SmIn₀.₃Ga₀.₇Se₃'s room-temperature ML-estimated band gap is 1.6 electronvolts.